Rb2UBr6 (C2/m) | ML-r²SCAN+U | valence-band hole effective mass 11 m_e
NpAg<sub>2</sub>Cs<sub>2</sub>Te<sub>4</sub> (#74) | ML-r²SCAN+rVV10 | valence-band hole effective mass 0.9 m_e
TlHfCl<sub>3</sub>F<sub>4</sub> (#2) | ML-r²SCAN+rVV10 | valence-band hole effective mass 5 m_e
Cu<sub>2</sub>GdRbF<sub>8</sub> (#97) | ML-r2SCAN meta-GGA | valence-band hole effective mass 29 m_e
RbNaN<sub>2</sub>O<sub>6</sub> (#15) | ML-r2SCAN meta-GGA | valence-band hole effective mass 13 m_e
Tl<sub>6</sub>Cs<sub>4</sub>Si<sub>10</sub>Se<sub>25</sub> (#15) | ML-r²SCAN+rVV10 | valence-band hole effective mass 3 m_e
Cs2In2AgBF10 (P1) | ML-r2SCAN meta-GGA | valence-band hole effective mass 7 m_e
AlNaP<sub>2</sub>S<sub>7</sub> (#5) | ML-r2SCAN meta-GGA | valence-band hole effective mass 2.0 m_e
Ge<sub>2</sub>VF<sub>8</sub> (#2) | ML-r²SCAN+U | valence-band hole effective mass 4 m_e
Mg<sub>2</sub>Ba<sub>2</sub>Sb<sub>2</sub>O (#194) | ML-r²SCAN+rVV10 | valence-band hole effective mass 0.5 m_e
MnCrInCl<sub>6</sub> (#149) | ML-r²SCAN+U+rVV10 | valence-band hole effective mass 1.6 m_e
InBiLi<sub>2</sub>S<sub>4</sub> (#13) | ML-r2SCAN meta-GGA | valence-band hole effective mass 0.5 m_e
Ca<sub>5</sub>P<sub>8</sub> (#12) | ML-r²SCAN+rVV10 | valence-band hole effective mass 0.7 m_e
AlGa<sub>2</sub>S<sub>4</sub> (#194) | ML-r²SCAN+rVV10 | valence-band hole effective mass 1.3 m_e
Ca<sub>4</sub>P<sub>2</sub>IBr (#166) | ML-r²SCAN+rVV10 | valence-band hole effective mass 1.7 m_e
potassium fluorohafnate (#15) | ML-r2SCAN meta-GGA | valence-band hole effective mass 14 m_e